According to ML-DFT (r2SCAN), Pd9Ge2Ca (P4/mmm, #123) has a plasma frequency of 3.14 eV.

At the ML-DFT (r2SCAN) level, Ca12Al3Si (P4/mmm, #123) shows a plasma frequency of 2.25 eV.

At the ML-DFT (r2SCAN) level, Mg9SnGe2 (P4/mmm, #123) shows a plasma frequency of 5.94 eV.

According to ML-DFT (r2SCAN), Er2Ir3Se5 (Ibam, #72) has a plasma frequency of 1.96 eV.

At the ML-DFT (r2SCAN) level, Ba4HfAl9 (R-3m, #166) shows a plasma frequency of 2.73 eV.

According to ML-DFT (r2SCAN), Zr9Ga2C6 (C2/m, #12) has a plasma frequency of 2.83 eV.

At the ML-DFT (r2SCAN) level, Ni5CuGa3 (P63/mcm, #193) shows a plasma frequency of 4.36 eV.

According to ML-DFT (r2SCAN), Yb3In8Ga4Ni3 (P4/mmm) has a plasma frequency of 3.47 eV.

At the ML-DFT (r2SCAN) level, La3Nb2O6 (I4/mmm) shows a plasma frequency of 2.83 eV.

At the ML-DFT (r2SCAN) level, Ti2Au8Al (Immm) shows a plasma frequency of 3.27 eV.

At the ML-DFT (r2SCAN) level, Mn3Pd20P6 (Fm-3m, #225) shows a plasma frequency of 2.87 eV.

According to ML-DFT (r2SCAN), Al3In3GaAg7Pt3 (R-3m, #166) has a plasma frequency of 5.74 eV.

According to ML-DFT (r2SCAN), Sr2Zn4Sn3Bi (P-4m2, #115) has a plasma frequency of 4.66 eV.

According to ML-DFT (r2SCAN), Ti4ZnAlO2 (P-6m2) has a plasma frequency of 2.85 eV.

At the ML-DFT (r2SCAN) level, Ca5LaSc2Si4Rh5 (R-3) shows a plasma frequency of 2.28 eV.

At the ML-r2SCAN+rVV10 level, TiLaSe4 (P2/m, #10) shows a plasma frequency of 2.76 eV.

At the ML-DFT (r2SCAN) level, HfRh5Ga4 (P4/mmm, #123) shows a plasma frequency of 4.21 eV.

According to ML-DFT (r2SCAN), Y18Cu4Ru3Rh2 (I4132, #214) has a plasma frequency of 1.39 eV.

According to ML-r2SCAN+rVV10, BaCuIrAs2 (I-4m2, #119) has a plasma frequency of 4.16 eV.

At the ML-DFT (r2SCAN) level, Li4Zn5Ag5Ir4Ru4 (Cmcm, #63) shows a plasma frequency of 3.37 eV.

At the ML-DFT (r2SCAN) level, LiMg15 (P-6m2, #187) shows a plasma frequency of 5.96 eV.

According to ML-DFT (r2SCAN), AlGaNiRuAu2 (Cm, #8) has a plasma frequency of 4.26 eV.

According to ML-DFT (r2SCAN), YCuNi (P-62m, #189) has a plasma frequency of 3.74 eV.

At the ML-DFT (r2SCAN) level, AlNiIn5 (P4/mmm, #123) shows a plasma frequency of 7.02 eV.

According to ML-DFT (r2SCAN), LiSmSi (P4/nmm) has a plasma frequency of 1.18 eV.

According to ML-DFT (r2SCAN), TiCu2V4 (P21/m, #11) has a plasma frequency of 2.24 eV.

At the ML-DFT (r2SCAN) level, La4IrCu3 (Pmm2, #25) shows a plasma frequency of 3.50 eV.

At the ML-DFT (r2SCAN) level, Zn2InN (P3m1, #156) shows a plasma energy in r2SCAN of 5.53 eV.

According to ML-DFT (r2SCAN), HfRuGa5 (P4/mmm, #123) has a plasma frequency of 5.30 eV.

At the ML-DFT (r2SCAN) level, ZrCr6Si6 (P6/mmm, #191) shows a plasma frequency of 2.42 eV.

At the ML-r2SCAN+rVV10 level, VW2Se4As2 (P3m1, #156) shows a plasma frequency of 0.96 eV.

At the ML-DFT (r2SCAN) level, Y3Au4Ge2 (C2/m, #12) shows a plasma frequency of 3.41 eV.